At the ML-r2SCAN+rVV10 with HSE06 band edges level, P-3m1 Cs2PtC2(10-10) on Fm-3m PbS(100) shows a VBM of the film relative to the substrate of 1.33 eV.
At the ML-r2SCAN+rVV10 with HSE06 band edges level, the Bi₂O₂Se(101) (I4/mmm)/FeAs₂(010) (Pnnm) heterojunction shows a VBM of the film relative to the substrate of 0.22 eV.